Machine-learning estimates for materials that may not exist:

[an ML model of the study of a defect (r2SCAN, against HSE06's band edges, with one trapped carrier's self-interaction removed)] strontium aluminum tantalate (space group No. 225), point defect Na_Sr (remark: further charges may be stable): E_form (mid-gap Fermi level, growth conditions favoring the defect) = -0.45 eV
[ML-r2SCAN+rVV10] magnesium thioindate (space group No. 166): estimated E_gap = 1.50 eV
[ML-DFT-HSE06] ReC4O4Cl (space group No. 14): high-frequency relative permittivity = 2.97
[ML-r2SCAN with HSE06 band edges] GaN(000-1)–WN interface (remark: this method failed a lab check): electron injection barrier = 1.51 eV
[ML-RPBE] Ca-Ir-Cu compound Ca4IrCu3 (space group No. 25), (001) slab: RPBE adsorption energy of OH = -1.57 eV
[ML-r2SCANh] thallium lanthanum actinium sulfide (Tl3La2AcS6) (space group No. 12): E_form = -1.78 eV per atom
[ML-r2SCAN+rVV10 with HSE06 band edges] film of cubic Sc2O3(100) on α-GaF3(01-12), lattice match 2: VBO (Sc2O3 − GaF3) = 3.54 eV
[ML-DFT-r2SCAN] lanthanum iridium silver carbide (La2IrAgC) (space group No. 123): room-temperature resistivity = 22.3 μΩ·cm
[ML-r2SCAN+rVV10] amorphous Zr–Al–O–N (25.8 at.% Zr, 10.5 at.% Al, 56 at.% O and 7.6 at.% N) (remark: a learned potential made the glass): formation energy per atom = -3.28 eV per atom
[ML-DFT-r2SCAN] samarium digermanate (space group No. 14), (21-1) slab: specific surface energy = 1.06 J m-2
[ML-DFT-r2SCAN] potassium manganese sulfide (K2Mn2S3) (space group No. 15): effective mass of holes = 5.6 m₀
[ML-DFT-r2SCAN] fcc magnesium metal, Se as a dilute alloying solute: E_sol relative to the pure solute element = -0.84 eV
[ML-RPBE] copper gallium selenide (space group No. 122), (110) slab: C adsorption energy (RPBE) = 4.56 eV
[ML-r2SCAN+rVV10] SbCuS2 (space group No. 62), (102) slab, from the bulk band edges: E_vac − E_VBM = 4.87 eV
[ML-DFT-r2SCAN] ZrSc5InCoCu17 (space group No. 160): estimated E_gap = 0.00 eV
[ML-r2SCAN+U] cobalt metatitanate (space group No. 148), point defect v_O⁰, O-rich conditions: defect formation energy = 5.76 eV
[ML-r2SCAN+U] lithium palladium fluoride (LiPd2F6) (space group No. 5): E_form = -1.79 eV per atom
[ML-r2SCAN+rVV10] amorphous Ge51S24Se25 (remark: a learned potential made the glass): E-modulus = 33.9 GPa
[ML-r2SCAN+rVV10] thallium sodium sulfide (TlNaS2) (space group No. 166): bulk modulus B0 = 49.1 GPa
[ML-DFT-HSE06] magnesium platinum selenide (MgPt4Se8) (space group No. 216): estimated E_gap = 0.73 eV
[ML-r2SCAN with HSE06 band edges] InAlF6 (space group Fm-3m), F vacancy (remark: further charges may be stable): ε(0/-1) − Ev = 6.23 eV
[ML-HSE06+SOC] In0.3125Ga0.6875P/Ge on Ge(001) (remark: this method failed a lab check): CBO (Ge − In0.3125Ga0.6875P) = -0.22 eV
[ML-DFT-HSE06] TiO(WO4) (space group No. 10): estimated E_gap = 3.27 eV
[ML-HSE06+SOC] Al0.625Ga0.375As0.875Sb0.125–GaAs1−xSbx (x = 0.375) heterointerface on GaAs(001) (remark: this method failed a lab check): VBO (Al0.625Ga0.375As0.875Sb0.125 − GaAs0.625Sb0.375) = -0.65 eV
[ML-DFT-r2SCAN] calcium hafnium nitride (CaHf2N3) (space group No. 164), (10-11) slab: E_vac − EF = 2.44 eV
[ML-r2SCAN with HSE06 band edges] strontium dioxide (space group No. 87), point defect v_O (remark: further charges may be stable): ε(0/-1) − Ev = 2.45 eV
[ML-DFT-r2SCAN] Eu4Hf13Au21 (space group P3): E_form = -0.63 eV per atom
[ML-r2SCAN+rVV10] cesium aluminum gallium sulfide (Cs2AlGaS4) (space group No. 29): electron band mass = 0.52 m₀
[ML-r2SCAN on a learned potential's paths] molybdenum telluride (Mo4Te3) (space group No. 113), molybdenum vacancy diffusion, path: the easiest: barrier height for migration = 2.01 eV
[ML-HSE06+SOC] HgxZn1−xS (x = 0.5)–In0.3125Al0.6875As0.5Sb0.5 heterointerface on InP(001) (remark: this method failed a lab check): CBO (In0.3125Al0.6875As0.5Sb0.5 − Hg0.5Zn0.5S) = 1.16 eV
[ML-r2SCAN+rVV10 with HSE06 band edges] P41212 MgAs4(100) on P4mm BaTiO3(100): VBO (MgAs4 − BaTiO3) = 2.88 eV
[ML-DFT-HSE06] Na2Sn(SO4)2 (space group No. 166): E_form = -1.61 eV per atom